Within ML-r2SCAN+rVV10 with HSE06 band edges, monolayer SnSe2 on Zn(0001) (remark: this method failed a lab check) is found to have an n-type Schottky barrier height of 0.1 eV. Within ML-r2SCAN with HSE06 band edges, N on O's site in BaSrZn2O2S2 in P3m1 (remark: further charges may be stable) is found to have a (0/−1) defect level above the top of the valence band of 2.1 eV.